Neural-network predictions for known or invented materials (not simulated directly).

* triclinic CaGe2O5, Ge-site Al (AlGe): ML-DFT-HSE06 (remark: further charges may be stable) charge-state transition level (-/0) referenced to the VBM 1.04 eV